Task: estimate the ML-r²SCAN result for a single Hf ↔ Te site swap in Hf2O3Te (space group Pcca) (charge: 0).
Answer: energy required to interchange two atoms on nearby lattice sites 8.84 eV

Q: What does ML-r2SCAN+rVV10 give for amorphous Ni43La25Hf18Si14 oxide (remark: a learned potential made the glass)?
A: The energy of formation ΔE_f is -2.97 eV atom⁻¹.